Estimates for ideal, clean interfaces

estimated r2SCAN+rVV10 gives a film of tetragonal CoPt(101) on orthorhombic Ag<sub>3</sub>Sn(100) a W<sub>sep</sub> of 2.55 J/m2.
estimated r2SCAN+rVV10 gives a film of rhombohedral RbTmS<sub>2</sub>(0001) on orthorhombic PbCl<sub>2</sub>(001) a W<sub>sep</sub> of 0.27 J/m2.
estimated r2SCAN+rVV10 gives a film of A15 Nb<sub>3</sub>Au(100) on cubic FeNi<sub>3</sub>(110) a W<sub>sep</sub> of 4.53 J/m2.
estimated r2SCAN+rVV10 gives Zn(0001) on a layered boron nitride-type BN(0001) substrate (remark: this method failed its lab check) a W<sub>sep</sub> of 0.3 J/m2.
estimated r2SCAN+rVV10 predicts that a film of rock-salt KI(100) on cubic PbTe(100) has a W<sub>sep</sub> of 0.22 J/m2.
estimated r2SCAN+rVV10 predicts that Pm-3m TaIr3(100) on Ia-3 Pr2O3(100) (remark: this method failed a lab check: work of separation) has a W<sub>sep</sub> of 2.18 J/m2.
estimated r2SCAN+rVV10 gives a film of cubic PbSe(111) on rock-salt NaI(100) a W<sub>sep</sub> of 0.22 J/m2.
estimated r2SCAN+rVV10 predicts that Fm-3m Cu(100) on P63mc PbI2(0001) (remark: this method failed a lab check: work of separation) has a W<sub>sep</sub> of 0.43 J/m2.
estimated r2SCAN+rVV10 predicts that a film of tetragonal BiOCl(001) on orthorhombic SrSnO<sub>3</sub>(010) has a W<sub>sep</sub> of 0.57 J/m2.
estimated r2SCAN+rVV10 predicts that a film of cubic LaRh<sub>2</sub>(110) on orthorhombic Sc<sub>2</sub>S<sub>3</sub>(001) (remark: this method failed a lab check: work of separation) has a W<sub>sep</sub> of 1.82 J/m2.
estimated r2SCAN+rVV10 predicts that a film of hexagonal CaAgAs(10-10) on hexagonal CdSe(10-10) has a W<sub>sep</sub> of 1.3 J/m2.
estimated r2SCAN+rVV10 gives a film of tetragonal MnIr(101) on tetragonal ZnCN<sub>2</sub>(100) (remark: this method failed a lab check: work of separation) a W<sub>sep</sub> of 1.28 J/m2.
estimated r2SCAN+rVV10 predicts that Pm-3m SrTl(110) on Fm-3m PtIn2(111) has a W<sub>sep</sub> of 1.48 J/m2.
estimated r2SCAN+rVV10 predicts that P42/mnm CoF2(100) on P213 RuSi(100) has a W<sub>sep</sub> of 0.86 J/m2.
estimated r2SCAN+rVV10 predicts that a film of CsCl-type TmTl(111) on hexagonal BeO(0001)A (remark: this method failed a lab check: work of separation) has a W<sub>sep</sub> of 2.26 J/m2.
estimated r2SCAN+rVV10 gives a film of tetragonal V<sub>5</sub>Si<sub>3</sub>(101) on rhombohedral Ti<sub>5</sub>Al<sub>2</sub>C<sub>3</sub>(0001) a W<sub>sep</sub> of 4.28 J/m2.
estimated r2SCAN+rVV10 predicts that a film of hexagonal Sr(10-10) on cubic ScSb(100) has a W<sub>sep</sub> of 1.16 J/m2.
estimated r2SCAN+rVV10 predicts that a film of bcc V(100) on B2 VTc(111) has a W<sub>sep</sub> of 5.94 J/m2.
estimated r2SCAN+rVV10 gives a film of monoclinic Co<sub>2</sub>Al<sub>9</sub>(001) on rhombohedral CuGaO<sub>2</sub>(01-12) (remark: this method failed a lab check: work of separation) a W<sub>sep</sub> of 1.81 J/m2.
estimated r2SCAN+rVV10 gives P4mm PbTiO3(100) on F-43m TiPtGe(110) a W<sub>sep</sub> of 1.9 J/m2.
estimated r2SCAN+rVV10 gives a film of zircon-type HfSiO<sub>4</sub>(101) on monoclinic LaVO<sub>4</sub>(010) a W<sub>sep</sub> of 1.54 J/m2.
estimated r2SCAN+rVV10 gives NiAl(110) on a TiSi-terminated Ti<sub>5</sub>Si<sub>3</sub>(10−11) substrate (remark: this method has passed no lab check, and failed one on pairs that react) a W<sub>sep</sub> of 2.84 J/m2.
estimated r2SCAN+rVV10 gives a film of SnSe(100) (Pnma) on trigonal BaMg<sub>2</sub>Sb<sub>2</sub>(0001) a W<sub>sep</sub> of 0.57 J/m2.
estimated r2SCAN+rVV10 predicts that a film of hexagonal Tb(0001) on hexagonal MgB<sub>2</sub>(10-11) has a W<sub>sep</sub> of 3 J/m2.